Surrogate-model predictions

With ML-estimated HSE06, we obtain for an extra, interstitial beryllium atom next to a nitrogen atom at an interstitial site in wurtzite GaN (remark: shallow levels aren't counted) a thermodynamic +2/+1 level above the valence band of 0.95 eV.

With ML-estimated HSE06, we obtain for the V_Al-Cr_i pair in α-Al2O3 (remark: shallow levels aren't counted) a +1/0 thermodynamic level (from VBM) of 2.1 eV.

Calculations on Bi atom at an interstitial site, q = +1 in germanium with ML-r2SCAN yield a kinetic barrier to long-range diffusion of 1.15 eV.

Calculations on a single Si atom replacing Zr with a single Ga atom replacing Hf as its nearest neighbour in HfZrO4 in Pc (an ordered alloy) with estimated HSE06 (remark: shallow levels aren't counted) yield a -1/-3 transition level relative to the CBM (downward) of 0.39 eV.

With estimated r2SCAN, we obtain for Nb on the Si site paired with a Si vacancy, q = 0 in 3C-SiC an energy barrier for diffusion (excluding formation) of 5.08 eV.

Calculations on La on the Si site paired with a Mn_i interstitial in Si2N2O in Cmc21 with ML-estimated HSE06 yield a binding energy with the Fermi level at mid-gap of 1.39 eV.

Calculations on Ba on Zr's site next to Sr on Zr's site in baddeleyite (ZrO2) with ML-predicted HSE06 yield a complex binding energy, Ba_Zr(0) + Sr_Zr(0) → Ba_Zr–Sr_Zr(0) of 1.54 eV.

Calculations on the Mo-on-In substitution with K occupying one In site as its nearest neighbour in In0.5Ga0.5As, with In and Ga in alternate (001) planes (the real alloy is mostly random) with estimated HSE06 yield an energy gain upon K_In(-1) + Mo_In(+1) → K_In–Mo_In(0) of 0.47 eV.